Estimated by a model fitted to DFT

formula	theory	remark	interfacial work of separation [J m⁻²]
tetragonal AlInAs2(100) [zincblende (110)] covered by rhombohedral NaHF2(01-12)	surrogate r²SCAN+rVV10	-	0.58
I4/mmm BaO2(001) on I41/a CaZnF4(001)	surrogate r²SCAN+rVV10	-	0.74
Fm-3m LaSb(100) on Fm-3m KCl(100)	surrogate r²SCAN+rVV10	this method failed a lab check: work of separation	0.56
CrB-type NiB(110) covered by TaN(10-10) [P-6m2]	surrogate r²SCAN+rVV10	-	2.13
tetragonal TaRu(110) covered by TaN(11-20) [P-6m2]	surrogate r²SCAN+rVV10	-	4.4
orthorhombic Sc2Te3(001) covered by AlB2-type ThNi2(10-10)	surrogate r²SCAN+rVV10	this method failed a lab check: work of separation	2.21
cubic AlAs(100) covered by cubic PdCu3(100)	surrogate r²SCAN+rVV10	this method failed a lab check: work of separation	2.24
rhombohedral RbDyS2(0001) covered by pyrite-type PdAs2(111)	surrogate r²SCAN+rVV10	this method failed a lab check: work of separation	0.43